tetragonal Sc5SiN5 (P4/mmm, no. 123) / ML-r²SCAN / visible light transmission (VLT) through a 10 nm film: 68.1 %
orthorhombic Cs2MnTe3 (Cmcm, no. 63) / ML-r2SCAN+rVV10 / visible light transmission (VLT) through a 10 nm film: 77.4 %